Estimated by a model fitted to DFT

## P21 HfZrO4(10-2) [ferroelectric hafnia (210)] on Pna21 CdP2(100)
ML-r2SCAN+rVV10 results
work of separation W<sub>sep</sub>: 1.17 J/m^2

## Al (111) coating on FeB-type HfSi (210)
ML-r2SCAN+rVV10 results
remark: this method has passed no lab check, and failed one on pairs that react
work of separation W<sub>sep</sub>: 2.3 J/m^2

## I4/mcm Co2B(110) on P63/mmc Re(10-10)
ML-r2SCAN+rVV10 results
work of separation W<sub>sep</sub>: 5.02 J/m^2

## Ca (100)/LaRh<sub>2</sub> (111)
ML-r2SCAN+rVV10 results
work of separation W<sub>sep</sub>: 1.91 J/m^2

## Ti (0001) coating on rock salt-type NbC (110)
ML-r2SCAN+rVV10 results
remark: this method has passed no lab check, and failed one on pairs that react
work of separation W<sub>sep</sub>: 5.48 J/m^2

## Cr<sub>3</sub>Si (110)/GeSe (100)
ML-r2SCAN+rVV10 results
remark: this method failed a lab check: work of separation
work of separation W<sub>sep</sub>: 3.37 J/m^2

## Ti<sub>3</sub>SiC<sub>2</sub> (0001)/V<sub>3</sub>B<sub>2</sub> (110)
ML-r2SCAN+rVV10 results
work of separation W<sub>sep</sub>: 5.36 J/m^2

## TiTc (111)/BaF<sub>2</sub> (111)
ML-r2SCAN+rVV10 results
remark: this method failed a lab check: work of separation
work of separation W<sub>sep</sub>: 1.41 J/m^2

## α-W (110)/tetragonal YSi<sub>2</sub> (101)
ML-r2SCAN+rVV10 results
work of separation W<sub>sep</sub>: 3.68 J/m^2

## ScSi (010)/MgF<sub>2</sub> (110)
ML-r2SCAN+rVV10 results
remark: this method failed a lab check: work of separation
work of separation W<sub>sep</sub>: 0.58 J/m^2

## Ti<sub>2</sub>GaN (0001)/BeSe (110)
ML-r2SCAN+rVV10 results
remark: this method failed a lab check: work of separation
work of separation W<sub>sep</sub>: 2.36 J/m^2

## V<sub>3</sub>B<sub>2</sub> (201)/CuGaSe<sub>2</sub> (110)
ML-r2SCAN+rVV10 results
remark: this method failed a lab check: work of separation
work of separation W<sub>sep</sub>: 2.13 J/m^2

## W<sub>2</sub>B (001)/Bi<sub>2</sub>SiO<sub>5</sub> (100)
ML-r2SCAN+rVV10 results
remark: this method failed a lab check: work of separation
work of separation W<sub>sep</sub>: 4 J/m^2

## Ir (001) coating on tugarinovite-type MoO<sub>2</sub> (010)
ML-r2SCAN+rVV10 results
remark: this method has passed no lab check, and failed one on pairs that react
work of separation W<sub>sep</sub>: 2.39 J/m^2

## RuB<sub>2</sub> (001)/rhombohedral Al<sub>2</sub>O<sub>3</sub> (0001)
ML-r2SCAN+rVV10 results
remark: this method failed a lab check: work of separation
work of separation W<sub>sep</sub>: 1.94 J/m^2

## I41md TaAs(001) on Fm-3m Au(111)
ML-r2SCAN+rVV10 results
work of separation W<sub>sep</sub>: 3.13 J/m^2

## Sb (0001) coating on α-MoB-type MoB (110)
ML-r2SCAN+rVV10 results
remark: this method has passed no lab check, and failed one on pairs that react
work of separation W<sub>sep</sub>: 1.26 J/m^2

## Sc<sub>2</sub>Se<sub>3</sub> (001)/CeO<sub>2</sub> (110)
ML-r2SCAN+rVV10 results
work of separation W<sub>sep</sub>: 1.07 J/m^2

## Sr<sub>2</sub>GeSe<sub>4</sub> (100)/LiAlGe (110)
ML-r2SCAN+rVV10 results
work of separation W<sub>sep</sub>: 0.68 J/m^2

## MgSiN<sub>2</sub> (010)/hexagonal GaN (10-10)
ML-r2SCAN+rVV10 results
work of separation W<sub>sep</sub>: 1.99 J/m^2

## LaPt<sub>2</sub> (100)/AlInP<sub>2</sub> (100) [zincblende (110)]
ML-r2SCAN+rVV10 results
remark: this method failed a lab check: work of separation
work of separation W<sub>sep</sub>: 1.91 J/m^2

## Y<sub>2</sub>C (10-14)/triclinic HfZrO<sub>4</sub> (001) [baddeleyite (001)]
ML-r2SCAN+rVV10 results
remark: this method failed a lab check: work of separation
work of separation W<sub>sep</sub>: 2.57 J/m^2

## Zr<sub>2</sub>Ni (110)/PaN (111)
ML-r2SCAN+rVV10 results
work of separation W<sub>sep</sub>: 3.27 J/m^2

## V<sub>3</sub>B<sub>2</sub> (201)/NdScO<sub>3</sub> (100)
ML-r2SCAN+rVV10 results
remark: this method failed a lab check: work of separation
work of separation W<sub>sep</sub>: 2.71 J/m^2

## Mo (110)/MoP<sub>2</sub> (021)
ML-r2SCAN+rVV10 results
work of separation W<sub>sep</sub>: 3.73 J/m^2

## InAs (110)/BaCeO<sub>3</sub> (010)
ML-r2SCAN+rVV10 results
work of separation W<sub>sep</sub>: 0.71 J/m^2

## ZnTiO<sub>3</sub> (0001)/CdZnTe<sub>2</sub> (100) [zincblende (110)]
ML-r2SCAN+rVV10 results
work of separation W<sub>sep</sub>: 0.55 J/m^2

## P63/mmc Dy(10-11) on F-43m BN(110)
ML-r2SCAN+rVV10 results
remark: this method failed a lab check: work of separation
work of separation W<sub>sep</sub>: 2.43 J/m^2

## Ta (110)/TaN (10-10) [P-6m2]
ML-r2SCAN+rVV10 results
work of separation W<sub>sep</sub>: 4.07 J/m^2

## CuInSe<sub>2</sub> (110)/BaPbO<sub>3</sub> (001)
ML-r2SCAN+rVV10 results
work of separation W<sub>sep</sub>: 1.25 J/m^2

## Ni<sub>2</sub>B (110)/Ni<sub>3</sub>Sn<sub>4</sub> (20-1)
ML-r2SCAN+rVV10 results
work of separation W<sub>sep</sub>: 3.33 J/m^2

## Pb<sub>2</sub>ZrTiO<sub>6</sub> (110) [perovskite (100)]/CaZrO<sub>3</sub> (010)
ML-r2SCAN+rVV10 results
work of separation W<sub>sep</sub>: 2.91 J/m^2